Estimated by a model fitted to DFT

ScPd3(110) deposited on Ti(10-11) was studied in ML-estimated r2SCAN+rVV10, where its separation work equals 4.5 J/m².
Within ML-estimated r2SCAN+rVV10, MgF2(101) deposited on Sc2Te3(001) is found to have a separation work of 0.55 J/m².